Crystal, Symmetry, Case, Functional, Remark, Result
Ba2LaTaO6, C2/m, "one barium and one lanthanum atom with their lattice sites swapped, charge: 0", ML-r²SCAN, -, E_f (close antisite pair) 1.67 eV
CaY2ZrO6, R3, N on O's site, ML-DD-RSH-CAM, further charges may be stable, acceptor ionization energy (0/−1) 3.51 eV
Rb2SrAs2O6, C2/m, -, ML-HSE06, -, electronic contribution to the dielectric constant 2.74
Sr3P4(010) [Fdd2]/SnO(001) [P4/nmm], -, -, ML-r2SCAN+rVV10 with HSE06 band edges, -, E_v(Sr3P4) - E_v(SnO) -0.21 eV